Estimates for ideal, clean interfaces

ZrN (100) (Fm-3m)/VRh3 (110) (Pm-3m) stack by surrogate r²SCAN+rVV10 → W_sep 3.5 J m⁻²
SiS2 (100) (Ibam)/LaAlO3 (0001) (R-3c) stack by surrogate r²SCAN+rVV10 → W_sep 0.4 J m⁻²
Pbam Ti9Se2(100) on I41md TaAs(103) by surrogate r²SCAN+rVV10 → W_sep 3.8 J m⁻²
Cu2S (102) (P43212)/BAs (111)A (F-43m) stack by surrogate r²SCAN+rVV10 → W_sep 0.6 J m⁻²